La3AuZn2 (P4/mmm, no. 123) by ML-r²SCAN → ε_2^inter(1 eV) 35.8
Ba3Ge2Si2 (Immm, no. 71) by ML-r²SCAN → ε_2^inter(1 eV) 17.3
La3Al5 (P6_3/mmc, no. 194) by ML-r²SCAN → ε_2^inter(1 eV) 39.5
HfSc6Ga2Cu3 (Cmcm, no. 63) by ML-r²SCAN → ε_2^inter(1 eV) 29.0
Dy7Mn4Ag9BiAu3 (P4/m, no. 83) by ML-r²SCAN → ε_2^inter(1 eV) 36.3
Ti2GeSi (P2_1/m, no. 11) by ML-r²SCAN → ε_2^inter(1 eV) 39.5
Hf5Si3 (P6_3/mcm, no. 193) by ML-r²SCAN → ε_2^inter(1 eV) 24.9
RaPd2P4 (F-43m) by ML-r²SCAN → ε_2^inter(1 eV) 11.2
La5B5Pt6Rh4 (P6_222, no. 180) by ML-r²SCAN → ε_2^inter(1 eV) 30.6
Ca2Zn2Al (Cmmm) by ML-r²SCAN → ε_2^inter(1 eV) 23.4
Ta2Co2Ag3Pd4 (P-3m1) by ML-r²SCAN → ε_2^inter(1 eV) 40.4
Zr3CoAu2Rh3 (Pm-3, no. 200) by ML-r²SCAN → ε_2^inter(1 eV) 32.9
Ba3Au5Si (Imma, no. 74) by ML-r²SCAN → ε_2^inter(1 eV) 25.8
Ca6Tb4Si11Ni5Pt12 (P-31c, no. 163) by ML-r²SCAN → ε_2^inter(1 eV) 29.5
La3In (I4/mmm, no. 139) by ML-r²SCAN → ε_2^inter(1 eV) 46.1
TiAu4In3 (P4/mmm, no. 123) by ML-r²SCAN → ε_2^inter(1 eV) 54.2